Ga4AgSn2Au8 (P4/mmm, no. 123) was studied in ML-r²SCAN, where its shear elastic modulus equals 13.8 GPa.